| formula | theory | interfacial energy per unit area (γ_int) [J m⁻²] |
|---|---|---|
| LaIr5 contact on β-Ga2O3(-201) | ML-r²SCAN | -0.5 |